Machine-learning estimates, not calculations

compound & method & remark & result \\
\hline
MgPd(110) (Pm-3m) deposited on AlP(110) (F-43m) & ML-predicted r2SCAN+rVV10 & this method failed a lab check: work of separation & interface separation energy 1.71 J/m^2 \\
LaTe(100) (Fm-3m) deposited on WB(001) (I4_1/amd) & ML-predicted r2SCAN+rVV10 & - & interface separation energy 2.1 J/m^2 \\
Bi(01-12) (R-3m) deposited on NbB(111) (Cmcm) & ML-predicted r2SCAN+rVV10 & - & interface separation energy 1.93 J/m^2 \\
La(001) on N-ended TaN(11−21) (ε-TaN structure) & ML-predicted r2SCAN+rVV10 & this method has passed no lab check, and failed one on pairs that react & work of interfacial separation per unit area 3.14 J/m^2 \\
SiTe2(10-10) (P-3m1) deposited on NbPd3(001) (I4/mmm) & ML-predicted r2SCAN+rVV10 & - & interface separation energy 2.58 J/m^2 \\
Ca2Si(100) (Pnma) deposited on Cr2O3(0001) (R-3c) & ML-predicted r2SCAN+rVV10 & - & interface separation energy 2.94 J/m^2 \\
TiSi2(001) (Fddd) deposited on La2O2Se(0001) (P-3m1) & ML-predicted r2SCAN+rVV10 & this method failed a lab check: work of separation & interface separation energy 1.43 J/m^2 \\
Cr3C2(100) (Pnma) deposited on Nb3B2(111) (P4/mbm) & ML-predicted r2SCAN+rVV10 & - & interface separation energy 4.86 J/m^2 \\
BaNbO3(100) (Pm-3m) deposited on ThP(100) (Fm-3m) & ML-predicted r2SCAN+rVV10 & - & interface separation energy 2.36 J/m^2 \\
Ca(001) on CeO2(110) (fluorite structure) & ML-predicted r2SCAN+rVV10 & this method failed a lab check: a work of adhesion's change between two substrates & work of interfacial separation per unit area 2.2 J/m^2 \\
Rh(110) (Fm-3m) deposited on PtSe2(0001) (P-3m1) & ML-predicted r2SCAN+rVV10 & - & interface separation energy 1.89 J/m^2 \\
Ho(10-10) (P6_3/mmc) deposited on SrCeN2(10-14) (R-3m) & ML-predicted r2SCAN+rVV10 & this method failed a lab check: work of separation & interface separation energy 2.01 J/m^2 \\